# Neural-network predictions

crystal & symmetry & theory & cohesive energy [eV/atom] \\
\hline
BaY2Au & #63 & ML-r²SCAN & 3.8 \\